Machine-learning estimates, not calculations

estimated r²SCAN+rVV10 run on Pm-3m LiTl(111) on Pm-3m NdB6(111) finished: work of separation = 1.3 J/m^2